Machine-learning estimates, not calculations

1. rutile GeO2, C_O bound to a nearest-neighbour O vacancy [-2]: ML-predicted HSE06 migration enthalpy 3.65 eV
2. ZrO2, interstitial Hf atom with charge +2, tetragonal: surrogate r2SCAN energy barrier for diffusion (excluding formation) 1.91 eV
3. zinc-blende GaSb, B_Ga-V_Ga pair carrying total charge +1: estimated r2SCAN long-range migration barrier 2.02 eV
4. Al2O3, Al-site Re with an adjacent Al vacancy carrying total charge -4, corundum: ML-predicted r2SCAN migration enthalpy 2.76 eV
5. Cu2O (space group Pn-3m), interstitially diffusing S in the -2 charge state, cuprite: estimated HSE06 hopping barrier for long-range diffusion 0.41 eV
6. Sc2O3 (space group Ia-3), platinum migration by the interstitial mechanism, bixbyite, charge 0: estimated r2SCAN activation energy for migration 1.5 eV
7. zinc-blende ZnS, interstitially diffusing Te [+2]: surrogate r2SCAN hopping barrier for long-range diffusion 1 eV
8. SiC (space group F-43m), Li_C-V_C pair with charge -2, 3C: ML-predicted r2SCAN migration energy 4.36 eV
9. HfO2 (space group P21/c), interstitial Bi diffusion, monoclinic, charge +3: surrogate r2SCAN rate-limiting migration barrier 2.38 eV
10. CdTe (space group F-43m), Ta migration by the interstitial mechanism, zinc-blende, charge +5: ML-estimated r2SCAN diffusion barrier 1.6 eV
11. zinc-blende ZnSe, C_Zn bound to a nearest-neighbour Zn vacancy in the 0 charge state: ML-predicted HSE06 migration barrier 2.45 eV
12. SrTiO3, F on interstitial sites in the +1 charge state, tetragonal: surrogate r2SCAN migration energy 1.81 eV
13. YOF (space group R-3m), Hf migration by the vacancy mechanism, rhombohedral, on Y's site, paired with a vacancy of Y, charge -2: ML-estimated HSE06 migration barrier 3.28 eV
14. ZnTe, Ru atom at an interstitial site, q = +2, zinc-blende: ML-estimated r2SCAN long-range migration barrier 1.13 eV
15. TiO2 (space group P42/mnm), Ag migration by the interstitial mechanism, rutile, charge +3: ML-estimated r2SCAN rate-limiting migration barrier 0.82 eV
16. rutile SnO2, Cr interstitial [+1]: ML-estimated HSE06 migration barrier 0.4 eV
17. orthorhombic Si2N2O, interstitially diffusing Zr in charge state +4: surrogate r2SCAN migration enthalpy 1.46 eV
18. GaAs (space group F-43m), +1 state of Ta(i), zinc-blende: estimated r2SCAN migration barrier 1.59 eV
19. AlN (space group P63mc), P in interstitial configuration in the +3 charge state, wurtzite: ML-r2SCAN migration energy 1.46 eV
20. Y3Al5O12, Fe in interstitial configuration [+2], garnet: ML-predicted r2SCAN diffusion barrier 0.81 eV
21. WS2, P_int with charge +1, bulk 2H: surrogate HSE06 kinetic barrier to long-range diffusion 1.01 eV